Values estimated by a neural network for materials that may not exist (not first-principles results):

- OsO2 on top of Si(100): ML-r2SCAN with HSE06 band edges (remark: this method failed a lab check) electron barrier 0.49 eV
- Th4Sm2TiN7 (space group P3m1): ML-r2SCAN (remark: 4f levels left out) estimated band gap 0.00 eV
- ordered In0.2Al0.8Sb (space group Imm2), calcium-on-aluminum substitution (Ca_Al), defect formation energy minimized over growth conditions: ML-r2SCAN+rVV10 with HSE06 band edges (remark: further charges may be stable) formation energy with Fermi level in mid gap 1.27 eV
- ordered Zn0.75Cd0.25F2 (space group P1): ML-r2SCAN estimated band gap 3.92 eV
- Zn4S3Se (space group P-43m), Zn migration by the interstitial mechanism, charge: 2, path: the easiest: ML-r2SCAN+rVV10 on a learned potential's paths migration barrier 0.61 eV
- In7YbNa8Rb16I32 (space group P2/m), neutral missing rubidium atom (v_Rb), Rb-rich limit: ML-r2SCAN+rVV10 defect formation energy 1.91 eV
- Sr2H2O (space group Ibam): ML-HSEsol electronic permittivity 3.30
- Cu(110)/1L Bi2Se3: ML-r2SCAN+rVV10 unrelaxed work of separation 1.64 J/m²